Throughout this document, values are a machine-learned model's estimates of what the named functional would produce, not calculations or measurements. Some random noise has been added.

ML-predicted HSE06 hybrid DFT predicts the association energy (energy cost of separating the pair) for neutral pair from neutral constituents for a complex of a Te atom occupying an O lattice site and a Fe interstitial defect (Te_{O}–Fe_{i}) in C-type Y2O3 to be about 0.0 eV.
In ML-predicted HSE06 hybrid DFT, the binding energy (positive if they attract) (between neutral defects) associated with a pair made of substitutional Mo and substitutional Ba in diamond cubic Si is about 2.7 eV.
For the relaxed work of separation (impurity left on the energetically preferred surface) for the CuAu(101)/TiSi(210) boundary decorated with boron at a coverage of 0.77 ML (remark: this method has passed no lab check, and failed one on pairs that react), the ML-predicted r2SCAN+rVV10 value is 2.55 J/m².
With exchange and correlation described by ML-predicted r2SCAN+rVV10, the relaxed work of separation (impurity left on the energetically preferred surface) for the Mo(110)/LiF(001) boundary decorated with 7.9 sulfur atoms per square nanometre (remark: this method failed a lab check: a work of adhesion's change between two substrates) is 0.4 J/m².
Property: work of separation (relaxed separated slabs minus the joined interface, per unit area, with the impurity on its preferred side); system: Pb(001) on Ta-terminated TaB$_2$(0001) with 9.1 atoms of nitrogen per square nanometre where the two meet (remark: not checked against measurements); ML-predicted r2SCAN meta-GGA value: 0.72 J/m².
For Pt on Si's site next to interstitial Na in diamond cubic Si (Fd-3m), we find the ML-predicted HSE06 hybrid DFT binding energy (positive if they attract) (between neutral defects) to be about 1.60 eV.
[ML-predicted HSE06 hybrid DFT] The binding energy (positive if they attract) (between neutral defects) for the Li(Ge)–Auᵢ center in zinc-blende SiGe (F4̄3m, cubic, modeled as an ordered alloy) is about 3.5 eV.
